Surrogate-model predictions

Formula	Symmetry	System	Functional	Result
ceria (CeO2)	Fm-3m	B on Ce's site next to a vacancy of Ce	estimated HSE06 hybrid DFT	binding energy (B(Ce) (q = -1) + v(Ce) (q = +1) → (B(Ce)–v(Ce)) (q = 0), positive means attraction) 1.07 eV
aluminum nitride (AlN)	-	N-site Se next to a Fe interstitial	ML-predicted HSE06 hybrid DFT	binding energy (Se(N) (q = 0) + Fe(i) (q = 0) → (Se(N)–Fe(i)) (q = 0), positive means attraction) 0.47 eV
monoclinic hafnium dioxide	-	O-site F next to Hf-site Nb	ML-estimated HSE06 hybrid DFT	binding energy (neutral defects, positive means attraction) 1.45 eV
3C-SiC	F-43m	Bi on C's site next to Sc on Si's site	ML-predicted HSE06 hybrid DFT	binding energy (Bi(C) (q = +2) + Sc(Si) (q = 0) → (Bi(C)–Sc(Si)) (q = +2), positive means attraction) 1.5 eV
beta-gallia	C2/m	Ga-site Cu next to a N interstitial	surrogate HSE06 hybrid DFT	binding energy (Cu(Ga) (q = -1) + N(i) (q = +1) → (Cu(Ga)–N(i)) (q = 0), positive means attraction) 1.37 eV
ordered Hf0.5Zr0.5O2	Pc	Hf-site Na next to Zr-site Y, alloy with ordered site occupancy	estimated HSE06 hybrid DFT	binding energy (EF at the CBM, positive means attraction) -0.38 eV
gallium(III) arsenide (GaAs)	-	Ga-site Sc next to a Li interstitial	surrogate HSE06 hybrid DFT	binding energy (Sc(Ga) (q = 0) + Li(i) (q = +1) → (Sc(Ga)–Li(i)) (q = +1), positive means attraction) 0.07 eV
silicon (Si)	-	substitutional Se next to a Fe interstitial	ML-HSE06 hybrid DFT	binding energy (EF at the VBM, positive means attraction) -0.38 eV